Estimated by a model fitted to DFT

Within ML-estimated r2SCAN+rVV10, Fm-3m Ir(100) on I41/a CaWO4(001) (remark: this method failed a lab check: work of separation) is found to have a W_sep of 1.07 J m-2.
cubic PtAl(100) with an orthorhombic PdGe(101) overlayer was studied in ML-estimated r2SCAN+rVV10, where its W_sep equals 2.3 J m-2.
Within ML-estimated r2SCAN+rVV10, tetragonal Ta5Si3(211) with a cubic Na(110) overlayer is found to have a W_sep of 1.35 J m-2.
Within ML-estimated r2SCAN+rVV10, Ti-terminated aluminium diboride-type TiB2(0001) covered by Ag(001) (remark: this method has passed no lab check, and failed one on pairs that react) is found to have a W_sep of 3.33 J m-2.
Within ML-estimated r2SCAN+rVV10, tetragonal KAgO(110) with a cubic LaZn(110) overlayer (remark: this method failed a lab check: work of separation) is found to have a W_sep of 1.6 J m-2.
Within ML-estimated r2SCAN+rVV10, P63/mmc Lu(10-11) on R-3m KLaTe2(10-11) (remark: this method failed a lab check: work of separation) is found to have a W_sep of 0.9 J m-2.
Within ML-estimated r2SCAN+rVV10, cubic PbS(110) with a rhombohedral PtCoO2(01-12) overlayer (remark: this method failed a lab check: work of separation) is found to have a W_sep of 1.15 J m-2.
cubic GaAs(111)A with a cubic ZnSe(111)A overlayer was studied in ML-estimated r2SCAN+rVV10, where its W_sep equals 0.87 J m-2.